Output of a DFT surrogate for materials that may not exist.

Q: What does ML-r²SCAN+rVV10 give for ordered Rb$_{0.5}$Na$_{0.5}$HgBr$_3$ (R$\bar{3}$)?
A: The hole effective mass along the c axis is 11.7 m0.

Task: estimate the ML-r²SCAN+U result for LiMgWO4Cl (P21/m).
Answer: hole effective mass along the c axis 4.7 m0

Q: What does ML-r²SCAN+U give for CeZn2Ge4O12 (P4/nbm)?
A: The hole effective mass along the c axis is 4.6 m0.

Q: What does ML-r²SCAN+rVV10 give for Na$_2$RaPuSe$_4$ (sodium radium plutonium selenide) (P2/m)?
A: The hole effective mass along the c axis is 1.81 m0.